Crystal & Symmetry & System & Method & Remark & Result \\
\hline
Al4C3 & R-3m & As_C center & ML-r2SCAN with HSE06 band edges & further charges may be stable & (+/0) defect level above the top of the valence band 2.11 eV \\
amorphous Ta63Al16Hf12Nb9 oxide & - & - & ML-r2SCAN+rVV10 & a learned potential made the glass & modulus of elasticity 97 GPa \\
YCuOTe & P4/nmm & - & ML-HSE06 hybrid DFT & - & clamped-ion dielectric permittivity ε(∞) 7.28 \\
a-Ge18Sb44Te38 & - & - & ML-r2SCAN with HSE06's shift & a learned potential made the glass; this method failed a lab check & estimated E_g (Tauc) 0.34 eV \\
La4Y4Sc7AlO24(01-1) slab & P1 & from the bulk band edges & ML-r2SCAN meta-GGA & - & ionization energy 6.09 eV \\
K0.5Ag0.5NbO3/KNb0.75Sb0.25O3 on a (001) SrTiO3 substrate & - & - & an ML model of a dielectric-dependent hybrid + spin-orbit coupling & this method failed a lab check & conduction band step from K0.5Ag0.5NbO3 to KNb0.75Sb0.25O3 0.01 eV \\
Y2NiGa(10-1) slab & P2_1/m & - & ML-BEEF-vdW, on RPBE's structures & - & H adsorption energy (BEEF-vdW) -0.75 eV \\
Rb3Pb2USe6 & P-3m1 & - & ML-r2SCAN+rVV10 & - & estimated band gap E_g 1.15 eV \\